Rough figures, taken from calculations and perturbed at random

At the approximate DFT-HSE06 level, a defect pair of Sn at the Hf position and Sn at the Hf position (SnHf–SnHf) in monoclinic hafnium oxide (space group P21/c) shows a pair binding energy ((Sn_{Hf}–Sn_{Hf})⁰ formed from Sn_{Hf}⁰ + Sn_{Hf}⁰, positive means attraction) of -0.44 eV.

According to approximate DFT-HSE06, a defect pair of F in an interstitial position and O in an interstitial position (F_{i}–O_{i}) in 4H-silicon carbide has a pair binding energy (EF at midgap, positive means attraction) of 1.31 eV.

At the approximate DFT-HSE06 level, a defect pair of Ca at the Ga position and Ti at the Ga position (CaGa–TiGa) in monoclinic gallium oxide shows a pair binding energy ((Ca_{Ga}–Ti_{Ga})⁺ formed from Ca_{Ga}⁰ + Ti_{Ga}⁺, positive means attraction) of 0.66 eV.